| Formula | Space group | Functional | Result |
|---|---|---|---|
| BaPdAu2In | Imm2, no. 44 | ML-DFT (r2SCAN) | C66 14.6 GPa |
| Ge–In0.0625Al0.4375Ga0.5As heterointerface grown on GaAs(001) | - | ML-HSE06+SOC | estimated band gap of the second layer 1.82 eV |
| Zn2CoBi3O8 | R-3m, no. 166 | ML-hybrid DFT (HSE06) | birefringence Δn 0.113 |
| Si0.65625Ge0.34375–Ge0.90625Sn0.09375 heterointerface grown on GaAs(110) | - | ML-HSE06+SOC | estimated band gap of the first layer 0.88 eV |
| GdYbS3 | P42/nmc | ML-DD-r²SCANH with spin-orbit coupling | minimum direct energy gap less the fundamental gap with the dielectric-dependent hybrid DD-r²SCANH 0.034 eV |
| La3Ni2RhCu6 | Cmme, no. 67 | ML-DFT (r2SCAN) | bulk modulus 100 GPa |
| Rh5Ga3Si2 | Cmcm, no. 63 | ML-DFT (r2SCAN) | absorptive part of the interband relative permittivity at 1.25 eV 21.2 |
| As3N | Pmm2 | ML-DFT (r2SCAN) | absorptive part of the interband relative permittivity at 1.5 eV 15.2 |
| La3PO3 | C2/m, no. 12 | ML-DFT (r2SCAN) | integrated intensity of the strongest infrared absorption band 1568 km/mol |
| GaY3ZrSe8 | R3m, no. 160 | ML-r²SCAN and PBEsol+U | largest longitudinal piezoelectric stress constant 0.31 C m⁻² |
| ZnMoF5 | P21/c | ML-r²SCAN+rVV10 | cohesion energy calculated with SO coupling 4.28 eV atom⁻¹ |
| BaCaMo2O8 | I-4m2, no. 119 | ML-DFT (r2SCAN) | ε_ionic 5.6 |
| Nb2Cr2Co3Ir9Pt4 | P-4m2, no. 115 | ML-DFT (r2SCAN) | absorptive part of the interband relative permittivity at 3 eV 24.4 |
| Sr2MgHfS5 | Cmc2_1, no. 36 | ML-DFT (r2SCAN) | electronic polarizability αe 30.2 Å³ per formula unit |
| Ba3IrGa | R3 | ML-optB86b-vdW | magnetization M 0.001 μ_B/atom |
| Pt3ZnAl2 | P4/mmm | ML-DFT (r2SCAN) | transverse sound velocity 2.11 km s⁻¹ |